Compound	Space group	Method	n(0)
HfZr15O32	P1	ML-r²SCAN shifted to the HSE06 gap	2.1
YBi$_{2}$TaS$_{7}$	Imma, orthorhombic	ML-r²SCAN shifted to the HSE06 gap + SOC	3.5
C$_{12}$H$_{14}$Li$_{4}$O$_{4}$	P$\bar{1}$, triclinic	ML-r²SCAN+rVV10 shifted to the HSE06 gap	1.7
Ag$_{3}$SbTe$_{2}$S$_{2}$	C2, monoclinic	ML-r²SCAN+rVV10 shifted to the HSE06 gap	3.3